1. junction between Mg₀.₆₈₇₅Hg₀.₃₁₂₅Se and In₀.₆₂₅Ga₀.₃₇₅As₀.₅P₀.₅ on AlAs(110): ML-HSE06 with spin–orbit coupling (remark: this method failed a lab check) electron barrier from the first layer into the second 0.13 eV
2. a-Zr₀.₆Ge₀.₄O₂: ML-r2SCAN+rVV10 (remark: a learned potential made the glass) density 4.98 g/cm³
3. SnSc₂O₄ (Immm): ML-DFT (r2SCAN) static dielectric constant 48.7
4. monolayer antimonene on Pb(111): ML-r2SCAN+rVV10 with HSE06 band edges (remark: this method failed a lab check) electron barrier 0.64 eV